This document contains no calculations or measurements, only machine-learned estimates of what each named method would give. Some random noise has been added.

With ML-hybrid DFT (HSE06), the association energy for neutral pair from neutral constituents (positive means attraction) for the (Cl_i + Sr_Si) complex in silicon (Si) is 2.08 eV.
ML-hybrid DFT (HSE06) total neutral-cluster binding energy for a dopant-vacancy complex of composition B2Bi2V in diamond cubic Si (Fd-3m): about 5.55 eV.
Density functional theory with ML-hybrid DFT (HSE06) puts the trapping energy (energy released when the neutral cluster binds one more neutral interstitial) for interstitial Cu trapped by a monovacancy with two Si substituted in its first shell in Ge at 3.21 eV.
If you need the E_b for neutral defects (positive = bound) for Hf at an interstitial site paired with W substituting for Si (Hf_{i}–W_{Si}) in zincblende Si0.5Ge0.5 (F-43m, cubic, ordered arrangement of the alloy atoms), ML-hybrid DFT (HSE06) gives about 2.3 eV.
For a pair made of substitutional C and substitutional Cd in diamond-cubic Ge, we find the ML-hybrid DFT (HSE06) E_bind (positive if bound) for neutral pair from neutral constituents to be 0.8 eV.
Next is the defect in diamond cubic Si (Fd-3m) made by adding an interstitial Na atom to a dopant-vacancy complex of composition As3V, where ML-hybrid DFT (HSE06) puts the incremental binding energy (separate cluster and interstitial minus the combined complex, all neutral) at 2.46 eV.
Question: For one Hf atom in an interstitial position trapped by the vacancy-centred ZnV cluster in Ge, what is the capture energy (drop in energy on adding one neutral interstitial to the neutral cluster) in ML-hybrid DFT (HSE06)? Answer: about 3.1 eV.
For the interstitial detachment energy (cost of moving the added interstitial far from the cluster, all species neutral) for a complex of one vacancy and three Mg on adjoining lattice sites in Si after capturing an interstitial Pd atom, the ML-hybrid DFT (HSE06) value is 2.9 eV.
Our ML-hybrid DFT (HSE06) estimate of the total binding energy for the Al2Te2V complex in germanium (remark: all defects neutral) is 5.7 eV.
Next is Co on Si's site next to Sc on Si's site in diamond cubic Si (Fd-3m), where ML-hybrid DFT (HSE06) puts the association energy (energy released on pairing) for neutral defects at 1.68 eV.
Note that the ML-hybrid DFT (HSE06) binding energy of the complex (positive = bound) for neutral pair from neutral constituents for Nb on Si's site next to Te on Si's site in diamond cubic Si (Fd-3m) is about 1.7 eV.
For the BiB3V cluster in diamond cubic elemental silicon (No. 227), ML-hybrid DFT (HSE06) gives the total binding energy (energy released on assembling the neutral cluster from isolated neutral defects) as 4.1 eV.
The ML-hybrid DFT (HSE06) binding energy (positive if they attract) (between neutral defects) for Co on Ge's site next to interstitial Ag in zinc-blende SiGe (F-43m, an ordered alloy) is 1.59 eV.
The binding energy E_b for neutral defects (positive if bound) that ML-hybrid DFT (HSE06) assigns to the (Nb(Si)–Cl(i)) defect complex in diamond cubic silicon is 2.8 eV.
